Compound	Space group	Case	Method	Remark	Result
Zn2ZrTiN4	Pc	(001) surface	ML-r²SCAN	-	surface energy 1.53 J/m^2
InTeH	P3m1, #156	-	ML-r²SCAN+rVV10	-	shear modulus 12.6 GPa
NbN (10-10) (P-6m2) on top of BaMgF4 (010) (Cmc21), lattice match 2	-	-	ML-r²SCAN+rVV10	this method failed a lab check	W_sep 0.41 J/m^2
AlTaO4	C2/m, #12	Zr at the Ta position, in the growth that favours it most	ML-r²SCAN with HSE06 band edges	further charges may be stable	defect formation energy with E_F halfway between the VBM and CBM 0.67 eV
amorphous Se-As-Sb (34 at.% As and 25 at.% Sb, balance Se)	-	-	an ML model of a learned potential	-	ρ 4.91 g/cm3
H2SmOF3	P21/c, #14	-	ML-r²SCAN+rVV10	-	valence-band hole effective mass 8.8 m₀
largely disordered TiZr on amorphous Al2O3	-	-	ML-r²SCAN	a learned potential made the glass	unrelaxed work of adhesion 4.36 J/m^2
Pmc21 AlInN2(110) [wurtzite (10-10)] on P-62m CaAgP(10-10)	-	-	ML-r²SCAN+rVV10 with HSE06 band edges	-	hole barrier from AlInN2 into CaAgP -2.22 eV
Dy2SbSe(0001) surface	R-3m, #166	-	ML-RPBE	-	oxygen adsorption energy calculated with the RPBE functional -2.43 eV
amorphous hafnium titanium zirconium oxide (Hf0.72Ti0.15Zr0.13O2)	-	-	ML-r²SCAN	a learned potential made the glass	ε(0) 21.0
In2S5	C2/m	-	ML-r²SCAN+rVV10	-	m_e* 0.31 m₀
TiSb(107) surface	I41md, #109	-	ML-GGA-PBEsol	-	surface energy 1.21 J/m^2